Learned estimates of DFT results.

When the (131) facet of Zn₂P₂O₇ (zinc pyrophosphate) (space group C2/m) (from the bulk band edges) is calculated with ML-HSE, the ionization potential is 9.2 eV.
When the (101) facet of AsGaO₆Ra₂ (space group I4/m) (from the bulk band edges) is calculated with ML-r²SCAN, the ionization potential is 4.7 eV.
We ran ML-r²SCAN on the (210) surface of BaCu2S2 (space group Pnma) (from the bulk band edges) and found that its ionization potential is 3.8 eV.
We ran ML-r²SCAN on the (0001) facet of 1:2 ordered perovskite barium calcium tantalate (from the bulk band edges) and found that its ionization potential is 3.0 eV.
We ran ML-HSE on the (012) surface of GaFeAg2C4O12 (space group Fmm2) (from the bulk band edges) and found that its ionization potential is 7.5 eV.
When the (001) surface of ScTi3N5 (space group P-1) (from the bulk band edges) is calculated with ML-r²SCAN, the ionization potential is 4.5 eV.
We ran ML-HSE on the (111) surface of GeO2 (space group Pa-3) (from the bulk band edges) and found that its ionization potential is 9.5 eV.
We ran ML-HSE on the (010) facet of BaTe₄ (space group P2₁/c) (from the bulk band edges) and found that its ionization potential is 5.0 eV.
When the (011̄1) facet of F₉Ga₂In (space group P3̄m1) (from the bulk band edges) is calculated with ML-r2SCAN+U, the ionization potential is 11.4 eV.
When the (110) surface of CsNiF3 (space group Pm-3m) (from the bulk band edges) is calculated with ML-r2SCAN+U, the ionization potential is 8.0 eV.
We ran ML-r2SCAN+rVV10 on the (010) facet of Ge₂S₃ (space group C2/m) (from the bulk band edges) and found that its ionization potential is 6.2 eV.
We ran ML-HSE on the (303̄1) facet of Cl₉Rb₃W₂ (space group P6₃/mmc) (from the bulk band edges) and found that its ionization potential is 5.8 eV.
We ran ML-HSE on the (100) facet of As₃ScSr₃ (space group P2₁/c) (from the bulk band edges) and found that its ionization potential is 4.0 eV.
When the (100) facet of BaGd₂O₅Pt (space group P4/mbm) (from the bulk band edges) is calculated with ML-HSE, the ionization potential is 3.6 eV.
When the (021) surface of Sr2HfSe4 (space group Pbam) (from the bulk band edges) is calculated with ML-r2SCAN+rVV10, the ionization potential is 4.7 eV.
We ran ML-HSE on the (101̄0) facet of NaAlO₂ (sodium aluminate) (space group P6₃/mmc) (from the bulk band edges) and found that its ionization potential is 6.2 eV.